Machine-learning estimates, not calculations

I4/mmm TiH2(112) on P63/mcm Hf5Ge3(10-10) by ML-estimated r²SCAN+rVV10 -> interfacial work of separation 3.6 J m⁻²
Fm-3m Al(110) on P6/mmm ScB2(10-11) by ML-estimated r²SCAN+rVV10 -> interfacial work of separation 2.6 J m⁻²
hexagonal La (0001)/tetragonal Nb5Te4 (110) by ML-estimated r²SCAN+rVV10 -> interfacial work of separation 1.7 J m⁻²
fluorite-type PtIn2 (110)/tetragonal MnF2 (110) by ML-estimated r²SCAN+rVV10 (remark: this method failed a lab check: work of separation) -> interfacial work of separation 0.6 J m⁻²
hexagonal MoC (10-10)/hexagonal Hf (0001) by ML-estimated r²SCAN+rVV10 -> interfacial work of separation 6.1 J m⁻²
PuBr3-type DyCl3 (010)/monoclinic La2Si2O7 (001) by ML-estimated r²SCAN+rVV10 -> interfacial work of separation 0.4 J m⁻²
C40 NbGe2 (0001)/β-Mg2V2O7 (001) by ML-estimated r²SCAN+rVV10 (remark: this method failed a lab check: work of separation) -> interfacial work of separation 1.1 J m⁻²
orthorhombic YSi (001)/orthorhombic PtSi (101) by ML-estimated r²SCAN+rVV10 -> interfacial work of separation 2.4 J m⁻²
hexagonal Nb3S4 (10-10)/cubic CsAu (110) by ML-estimated r²SCAN+rVV10 (remark: this method failed a lab check: work of separation) -> interfacial work of separation 1.3 J m⁻²
orthorhombic BaPd (010)/hexagonal CuS (0001) by ML-estimated r²SCAN+rVV10 -> interfacial work of separation 1.7 J m⁻²
KCl (001) (rock salt type)–Cu (111) interface by ML-estimated r²SCAN+rVV10 (remark: this method failed a lab check: a work of adhesion's change between two substrates) -> interfacial work of separation 0.4 J m⁻²
hexagonal Sc5Ge3 (10-10)/perovskite NdScO3 (001) by ML-estimated r²SCAN+rVV10 (remark: this method failed a lab check: work of separation) -> interfacial work of separation 2.3 J m⁻²